Bi3 Br1 O4 (space group C2/c)
functional: ML-r2SCAN + SOC
spin splitting ΔE_VB: 0.0 meV

Ag4 Ge1 O4 (space group P4₂/n)
functional: ML-r2SCAN + SOC
spin splitting ΔE_VB: 0.0 meV

Bi3 In1 Te6 (space group Cmc2₁)
functional: ML-r2SCAN + SOC
spin splitting ΔE_VB: 66.5 meV

As2 Cs3 H6 O12 Ta1 (space group Pm)
functional: ML-r2SCAN + SOC
spin splitting ΔE_VB: 0.7 meV

Al1 F3 (space group Im3̄)
functional: ML-r2SCAN + SOC
spin splitting ΔE_VB: 0.0 meV

Na5 Rb5 S10 Se5 Si3 Sn2 (space group C2/m)
functional: ML-r2SCAN + SOC
spin splitting ΔE_VB: 0.0 meV

C₂H₂₀CdN₆O₁₂S₂ (space group P1̄)
functional: ML-r2SCAN + SOC
spin splitting ΔE_VB: 0.0 meV

Cl14 La1 Li1 Rb6 Th1 (space group I4̄)
functional: ML-r2SCAN + SOC
spin splitting ΔE_VB: 1.2 meV

Ge12 H8 N2 O4 (space group P1̄)
functional: ML-r2SCAN + SOC
spin splitting ΔE_VB: 0.0 meV

Al1 Cl4 In1 (space group C2/c)
functional: ML-r2SCAN + SOC
spin splitting ΔE_VB: 0.0 meV

La1 N3 Zn3 (space group P6₃/mmc)
functional: ML-r2SCAN + SOC
spin splitting ΔE_VB: 0.0 meV

Br2 Ge1 I2 Na2 (space group I4/mmm)
functional: ML-r2SCAN + SOC
spin splitting ΔE_VB: 0.0 meV

Br2 Cl2 Mg1 Rb2 (space group I4/mmm)
functional: ML-r2SCAN + SOC
spin splitting ΔE_VB: 0.0 meV

Co1 Cu1 O4 Re1 (space group Imma)
functional: ML-r2SCAN + SOC
spin splitting ΔE_VB: 0.0 meV

Bi4 F1 O16 Rb5 Si4 (space group I4̄)
functional: ML-r2SCAN + SOC
spin splitting ΔE_VB: 0.1 meV

Rb2In5GaGeI8Br2 (space group P1)
functional: ML-r2SCAN + SOC
spin splitting ΔE_VB: 12.9 meV

LiScTeSe (space group P3m1)
functional: ML-r2SCAN + SOC
spin splitting ΔE_VB: 0.0 meV

Pd1 Si2 Te3 (space group Pnma)
functional: ML-r2SCAN + SOC
spin splitting ΔE_VB: 0.0 meV

SrCa9Te3Br14 (space group P-3m1)
functional: ML-r2SCAN + SOC
spin splitting ΔE_VB: 0.0 meV

Na6 O2 Se1 (space group C2/m)
functional: ML-r2SCAN + SOC
spin splitting ΔE_VB: 0.0 meV

Au1 B11 Cl4 H10 N1 (space group P1̄)
functional: ML-r2SCAN + SOC
spin splitting ΔE_VB: 0.0 meV

Ge1 Na2 S1 Se2 (space group P3̄m1)
functional: ML-r2SCAN + SOC
spin splitting ΔE_VB: 0.0 meV

Ba1 Rb2 S4 Si1 (space group I4̄2m)
functional: ML-r2SCAN + SOC
spin splitting ΔE_VB: 0.0 meV

Cl2 F4 Rb2 Ti1 (space group Fddd)
functional: ML-r2SCAN + SOC
spin splitting ΔE_VB: 0.0 meV